Ba2Sr6S7O29 is characterized by an ML-estimated band gap of 7.14 electronvolts. Sb2H is characterized by an ML-estimated formation enthalpy of 0.15 eV/atom. MgAl2Se4 is characterized by an ML-estimated band gap of 3.57 electronvolts. Cr2AgH3O8 is characterized by an ML-estimated second-order elastic constant C44 of 9 GPa. La4N2Te2O is characterized by an ML-estimated index n of 2.9. NaSr is characterized by an ML-estimated formation enthalpy of -0.05 eV/atom. Mn0.3Zn0.7GeN2 is characterized by an ML-estimated band gap of 3.11 electronvolts. Ba2Fe29 is characterized by an ML-estimated bulk modulus of 110 GPa. La7Pb3 is characterized by an ML-estimated formation enthalpy of -0.46 eV/atom. Ag4SbTe2AsSe3 is characterized by an ML-estimated index n of 3.4. Mg0.982Cd0.018O2H2 is characterized by an ML-estimated bulk modulus of 55 GPa. La2S0.3O2.7 is characterized by an ML-estimated work function Φ of 3.64 eV. GeSb2S4 is characterized by an ML-estimated lattice thermal conductivity of 0.59 W m⁻¹ K⁻¹.